# Predictions of a model fitted to DFT for real and hypothetical materials

ML-r²SCAN predicts that fluorobenzoic acid (C7H5FO2) in No. 14 has an ε_elec from r2SCAN of 2.87.
ML-r²SCAN gives K7Ta7Ru2O19 in R3m a ΔEf of -2.47 eV atom⁻¹.
ML-r²SCAN gives SrCa3Sn4O12 in No. 6 a conduction-band effective mass of 0.38 m_0.
ML-HSE06 gives the Ga_{i} defect in Ga8Ge4Te3Se in No. 8 (remark: further charges may be stable) an acceptor ionization energy (0/-) of 1.12 eV.
ML-r2SCAN+rVV10 with HSE06 band edges gives single-layer SnS2 supported on Ti3C2Cl2 (remark: this method failed a lab check) an n-type SBH of 0.25 eV.
ML-r2SCAN and r2SCAN+rVV10 predicts that potassium gold(III) chloride (KAuCl4) in No. 15 has a static εr of 5.11.
ML-r²SCAN predicts that Nb3Se4 on SiGe(110) has a specific interfacial energy of 0.96 J/m².
ML-PBEsol predicts that the (031) surface of ScTh3P2O3N in No. 44 has a specific surface energy of 1.13 J/m².